Source of all values: a machine-learned model estimating the named method's output, not calculations or measurements. Some random noise has been added.

For the neutral-pair binding energy (positive when the pair is more stable than its separate neutral parts) for Si3N4 (P63/m) containing interstitial Ti and C at a site normally held by N as nearest neighbours, the surrogate HSE06 value is 4.3 eV.
The table lists the surrogate HSE06 neutral binding energy (referenced to the two isolated neutral defects, positive if pairing is favoured) for the F_O substitutional defect and the Zr_i defect side by side in α-Al2O3 as -0.48 eV.
For ZnO (P63mc) with substitutional Hf on the Zn site sitting right next to a vacant Zn site, the defect binding energy (pair and separate parts all uncharged, positive means bound) at the surrogate HSE06 level of theory is 3.7 eV.
In surrogate HSE06, the binding energy associated with Ru substituting for Ga paired with the Zn_i defect at nearest-neighbour distance in GaAs (F-43m) (remark: all defects neutral) is 1.2 eV.
For the nearest-neighbour pair of Cd on the Sr sublattice and substitutional Nb on the Ti site in SrTiO3 (I4/mcm), the complex binding energy (sum of the two neutral formation energies minus that of the neutral pair) at the surrogate HSE06 level of theory is about 1.1 eV.
Note on a single Cl atom replacing F with As on the F sublattice as its nearest neighbour in CaF2 (Fm-3m): binding energy (drop in energy from two distant neutral defects to one neutral pair) with surrogate HSE06 is 0.2 eV.
For a defect pair in cubic BN with Se at a site normally held by N next to an extra Pd atom between lattice sites, the neutral binding energy (referenced to the two isolated neutral defects, positive if pairing is favoured) expected from surrogate HSE06 is 0.4 eV.
Using surrogate HSE06, we find that the binding energy (separated minus paired, all defects neutral) for Ag substituting for W as a nearest neighbour of a vacancy left by a missing S atom in bulk 2H-WS2 is 1.6 eV.
For an interstitial Au atom as a nearest neighbour of interstitial Li in anatase TiO2, the surrogate HSE06 pair binding strength (energy by which the neutral pair lies below its separate neutral constituents) is 1.9 eV.
The surrogate HSE06 functional places the association energy (energy released on pairing, with all species neutral) for monolayer MoS2 containing a single W adatom and an extra B atom on the monolayer as nearest neighbours at 0.94 eV.
Result for a pair of adjacent defects in monolayer WS2 comprising Co occupying one W site and the F_S substitutional defect, surrogate HSE06 level, neutral-state binding energy: 2.94 eV.
The surrogate HSE06 number for the binding energy (cost of moving the two defects far apart, all species neutral) of Ru at an interstitial site and Cd substituting for Al side by side in AlN (P63mc) is 4.3 eV.
Q: What is the surrogate HSE06 pair binding energy for substitutional F on the O site paired with an interstitial Li atom at nearest-neighbour distance in tetragonal SrTiO3 (remark: all defects neutral)? A: about 0.30 eV.
Density functional theory with surrogate HSE06 puts the pair binding energy for a pair of adjacent defects in polar orthorhombic HfO2 comprising the Ta_i defect and the Ag_i defect (remark: all defects neutral) at 0.5 eV.
System: interstitial Co as a nearest neighbour of Zr on the Sc sublattice in Sc2O3 (remark: all defects neutral); functional: surrogate HSE06; defect-pair binding energy: 0.0 eV.
The pair binding strength (energy by which the neutral pair lies below its separate neutral constituents) for a complex of C substituting for N and Au at a site normally held by Ga at nearest-neighbour separation in wurtzite GaN, according to surrogate HSE06, is 1.59 eV.
Surrogate HSE06 puts the defect-defect binding energy for the nearest-neighbour configuration of one Fe atom in place of a host Mo atom and a single Al adatom in monolayer MoS2 (remark: all defects neutral) at about 2.58 eV.
The surrogate HSE06 result for the neutral-pair binding energy (positive when the pair is more stable than its separate neutral parts) of a defect pair in zinc-blende ZnSe with Fe occupying one Zn site next to substitutional Ba on the Zn site is 1.2 eV.
